Task: estimate the ML-r2SCAN+U on a learned potential's paths result for Bi vacancy (V_Bi) diffusion in BiMnO₃ (P2₁/c, no. 14) (ion charge: 3, path: the easiest).
Answer: E_mig 2.18 eV

Task: estimate the ML-r2SCAN meta-GGA result for a-ZrO₂ covered by Lu₃Fe (remark: a learned potential made the glass; this method failed a lab check).
Answer: effective metal work function 3.56 eV

Task: estimate the ML model of the study of adsorption in HSE06 (starting from r2SCAN's structures) result for the (111) CdMnSi₂O₆ surface (C2/c, no. 15).
Answer: E_ads(O) from HSE06 2.16 eV

Q: What does ML-r2SCAN meta-GGA give for Mn₄ZnFe₅Sn₆B₂Pd₁₂ (I4mm, no. 107)?
A: The Drude plasma frequency is 3.36 eV.